This document contains no calculations or measurements, only machine-learned estimates of what each named method would give. Some random noise has been added.

Method: surrogate HSE06; property: pairing energy (isolated neutral defects minus neutral pair, positive if bound); structure: a defect pair in wurtzite ZnO with the Al_i defect next to an extra vanadium atom between lattice sites; value: -0.01 eV.
The binding energy (separated minus paired, all defects neutral) obtained with surrogate HSE06 for an interstitial F atom and one Ru atom in an interstitial position side by side in zinc-blende BAs is 1.7 eV.
Modelling Ti occupying one Ge site in the first coordination shell of the O vacancy in rutile GeO2 with surrogate HSE06, one finds that the pair binding energy (neutral charge states, negative if unbound) is 0.1 eV.
We consider a pair of adjacent defects in BeO (P63mc) comprising a vacancy left by a missing O atom and one vanadium atom in place of a host Be atom, for which the surrogate HSE06 binding energy (cost of moving the two defects far apart, all species neutral) is 1.0 eV.
For a single In vacancy in the first coordination shell of the vanadium-on-Ga substitution in InGaZnO4, the association energy (energy released on pairing, with all species neutral) at the surrogate HSE06 level of theory is 3.7 eV.
Surrogate HSE06 | the Pd_i defect and interstitial Cl side by side in zinc-blende ZnS (remark: all defects neutral) | pair binding energy | 2.7 eV
Q: What is the surrogate HSE06 complex binding energy (sum of the two neutral formation energies minus that of the neutral pair) for B at a site normally held by Hf paired with an extra Ti atom between lattice sites at nearest-neighbour distance in HfO2 (P21/c)? A: 6.32 eV.
This section concerns a single B adatom and an added Ru atom on top of the layer on neighbouring sites in monolayer MoS2 (remark: all defects neutral), whose defect-pair binding energy in surrogate HSE06 is about 3.31 eV.
For the Pd interstitial as a nearest neighbour of Cr occupying one Be site in wurtzite BeO, the pair binding energy (neutral charge states, negative if unbound) expected from surrogate HSE06 is 1.7 eV.
Here the pairing energy (isolated neutral defects minus neutral pair, positive if bound) for the nearest-neighbour configuration of the F_O substitutional defect and Ru on the Ti sublattice in tetragonal SrTiO3 is given by surrogate HSE06 as 3.1 eV.
With the surrogate HSE06 functional, the pair binding strength (energy by which the neutral pair lies below its separate neutral constituents) for the first-neighbour pair formed by the B_i defect and the Sc_i defect in 4H-SiC works out to 1.5 eV.
In the surrogate HSE06 description of HfSiO4 with Ti at a site normally held by Si sitting right next to H occupying one O site (remark: all defects neutral), the pair binding energy is -0.4 eV.
Based on surrogate HSE06, the binding energy (energy released when two neutral defects form a neutral pair) for the 1NN complex of the Na adatom with Si occupying one Mo site in monolayer MoTe2 is estimated at about 1.22 eV.
For interstitial C directly beside one Mg atom in place of a host Si atom in 4H-SiC, the pair stabilization energy (energy saved by combining two neutral defects into a neutral complex) expected from surrogate HSE06 is about 1.82 eV.
Based on surrogate HSE06, the binding energy (drop in energy from two distant neutral defects to one neutral pair) for the 1NN complex of an empty O lattice site with Cr occupying one Sn site in SnO (P4/nmm) is estimated at 0.86 eV.
We report the surrogate HSE06 defect-defect binding energy for β-Si3N4 containing the Ge_Si substitutional defect and Ga on the Si sublattice as nearest neighbours (remark: all defects neutral) as about 0.49 eV.
Within the surrogate HSE06 approximation, the defect-pair binding energy (all species neutral, positive for attraction) for a single Li interstitial adjacent to the Na_La substitutional defect in LaAlO3 takes the value 5.07 eV.
Modelling the Si monovacancy next to Au on the Si sublattice in SiO2 (P3221) (remark: all defects neutral) with surrogate HSE06, one finds that the binding energy is 3.1 eV.
